Crystal & Symmetry & Method & ħω_p [eV] \\
\hline
Mn3Ni3Ge10Te20 & Imm2 & ML-DFT (r2SCAN) & 1.31 \\